Task: estimate the ML-r2SCAN meta-GGA result for monoclinic Al3La3Ba2As22 (space group P2_1, monoclinic).
Answer: optical dielectric constant calculated with r2SCAN 12.2

Q: What does ML-HSE06 hybrid DFT give for monoclinic Pb2MnLa2O6 (space group C2/m, monoclinic)?
A: The optical permittivity ε_opt is 5.06.